# A fitted model's guesses (not calculations)

Sc2CBr2 (space group R-3m) / ML-r²SCAN+D4 / shear modulus of elasticity: 24.9 GPa